tetragonal Y$_3$ThBi$_2$B$_4$ (space group I4mm) by ML-r²SCAN -> formation enthalpy -0.7 eV per atom